Calculated results with some random noise added

monoclinic HfO2, N_O-Sc_Hf complex; approximate HSE06; reaction energy gain for N_O(-1) + Sc_Hf(-1) → N_O–Sc_Hf(-2): -0.12 eV
bixbyite Y2O3, N_O-V_Y pair; approximate HSE06; binding energy when E_F lies at mid-gap: 1.11 eV
wurtzite GaN, Si_Ga substitution beside arsenic substituting for nitrogen; approximate HSE06; neutral complex dissociation energy: -0.34 eV
α-Al2O3, C replacing an O atom next to a H interstitial; approximate HSE06 (remark: C_O–H_i(+7) may not be converged; C_O(+6) may not be converged); binding energy (attraction positive) for C_O(+6) + H_i(+1) → C_O–H_i(+7): -1.87 eV
monoclinic ZrO2, Ge-on-Zr substitution paired with the N_O substitutional defect at nearest-neighbour distance; approximate HSE06; stabilization energy of the pair in Ge_Zr(0) + N_O(-1) → Ge_Zr–N_O(-1): 0.54 eV
HfZrO4 [Pc], Ti_Hf substitutional defect in the first coordination shell of C at a site normally held by O, an ordered alloy; approximate HSE06 (remark: the host may rearrange around C_O–Ti_Hf(+6); C_O–Ti_Hf(+6) may not be converged; the host may rearrange around C_O(+6); C_O(+6) may not be converged; the host may rearrange around Ti_Hf(+2)); pair binding energy for a Fermi level at the host's own trapped hole's level: 0.82 eV
α-quartz SiO2, F on the O sublattice as a nearest neighbour of an extra F atom between lattice sites; approximate HSE06 (remark: F_i can rearrange into a lower defect); association energy for F_O(+1) + F_i(-1) → F_O–F_i(0): 2.95 eV
4H-SiC, C_i-N_i complex; approximate HSE06 (remark: N_i can rearrange into a lower defect); binding energy for C_i(+1) + N_i(0) → C_i–N_i(+1): 4.61 eV
silicon, Sb_Si-Zn_Si pair; approximate HSE06; binding energy (Fermi level at mid-gap): 1.13 eV
wurtzite AlN, complex of the Al vacancy and a H atom at an interstitial site; approximate HSE06 (remark: v_Al can rearrange into a lower defect); charge-neutral pair binding energy: 5.52 eV